Task: estimate the ML-r2SCAN with HSE06 band edges result for N on O's site in CaZn(CO3)2 in R-3 (remark: further charges may be stable).
Answer: (0/-1) level relative to the valence band maximum 2.9 eV